A fitted model's guesses for known or invented materials (not calculations)

At the ML-r2SCAN+rVV10 with HSE06 band edges level, a tetragonal HfO2(001)/SrMoO4(112) heterostructure shows a valence offset (film less substrate) of 0.2 eV.
At the ML-r2SCAN+rVV10 level, a-La0.63Si0.19Zr0.12Sr0.06O1.625 (remark: a learned potential made the glass) shows a density of 5.5 g/cm³.
At the ML-r2SCAN level, Hf3Al2CuSnPt2 in P31m shows a plasma frequency of 2.1 eV.
According to ML-r2SCAN+rVV10, YHBrCl in P63mc has a mean electron effective mass of 1.9 electron masses.
At the ML-r2SCAN+rVV10 level, 1L-arsenene contacted by Pt3Sn(111) shows a unrelaxed work of separation of 1.5 J/m².
According to ML-r2SCAN, a hexagonal GaSc2V4(20-21) slab in P6_3/mmc, #194 has a surface energy of 1.8 J/m².
According to ML-r2SCAN+rVV10, I41/amd ZrSiO4(110) on Pna21 LiB3O5(210) (remark: this method failed a lab check) has a work of separation of 1.0 J/m².
According to ML-r2SCAN with HSE06 band edges, the S(O) defect in monoclinic C2O4Zn in P2_1/c, #14 (at the defect's most favorable μ limit) (remark: further charges may be stable) has a formation energy with Fermi level in mid gap of 1.3 eV.